Estimates, from a fitted model

The material of interest, Mo0.32W0.68S1.44Se0.56, has an ML-estimated band gap of 1.60 eV.
The material of interest, AgCs$_{2}$N, has an ML-estimated band gap of 0.87 eV.
The material of interest, K3As0.47Sb1.53Br9, has an ML-estimated band gap of 1.92 eV.
The material of interest, Cd$_{0.99}$Hg$_{0.01}$Te, has an ML-estimated band gap of 1.13 eV.